Surrogate-model predictions

formula & method & work of separation [J/m2] \\
\hline
tetragonal InGaSb$_{2}$ (112) [zincblende (110)]/cubic MgSe$_{2}$ (110) interface & ML-r²SCAN+rVV10 & 0.84 \\